Neural-network predictions for materials that may not exist (not first-principles results).

ML-r2SCAN+rVV10 run on Li2WZr2 (P-3m1) finished: elastic shear modulus = 26.2 GPa
ML-r²SCAN run on Mn2ThSi2 (P-3m1) finished: elastic shear modulus = 65 GPa
ML-r2SCAN+rVV10 run on K2Ra2O3 (R-3m) finished: elastic shear modulus = 16.8 GPa
ML-r2SCAN+rVV10 run on C8H7BaNO5 (P-1) finished: elastic shear modulus = 10.2 GPa
ML-r²SCAN run on Nd6SeO12 (R-3) finished: elastic shear modulus = 60 GPa
ML-r2SCAN+rVV10 run on Cu2ZnSrSe4 (I-4) finished: elastic shear modulus = 12.9 GPa
ML-r2SCAN+U run on MnEuO3 (Pnma) finished: elastic shear modulus = 81 GPa
ML-r²SCAN run on SnNd2I2 (R-3m) finished: elastic shear modulus = 9.9 GPa